Estimates from a network trained on simulations for possibly hypothetical materials:

Formula & Space group & Method & Remark & Result \\
\hline
SiAlTaO$_x$N$_y$ glass (Si:Al:Ta = 44:33:23, O:N = 61:39) & - & ML-HSE06 & a learned potential made the glass & predicted gap with tail states 3.5 eV \\
Ga2SnP2 & I4/mmm & ML-r2SCAN+rVV10 & - & shear modulus 34 GPa \\